In$_6$S$_7$(001) with a SrAg$_5$(0001) overlayer by ML-r2SCAN+rVV10 with HSE06 band edges (remark: this method failed a lab check) → n-type barrier height 0.07 eV
Zn3AsBr3 [I4122, No. 98] by ML-r2SCAN+rVV10 → hole mass 0.86 m_e
Ti$_2$Cu$_2$N$_3$ [Cmcm] by ML-r2SCAN meta-GGA → compression modulus 222 GPa
Sr$_4$GeN$_4$(001) surface [P2$_1$/c] by ML-r2SCAN meta-GGA → surface formation energy 0.81 J m⁻²